Estimated by a model fitted to DFT

Formula & System & Theory & Remark & Result \\
\hline
4H-CSi & complex formed by a substitutional vanadium impurity at the carbon site and hydrogen at an interstitial site & ML-HSE & shallow levels aren't counted & (0/-1) acceptor level above the valence band 2.58 eV \\
monoclinic HfO2 & nearest-neighbor pair of substitutional Y on the Hf sublattice and Se substituting for O & ML-predicted HSE06 & - & neutral complex dissociation energy 1.63 eV \\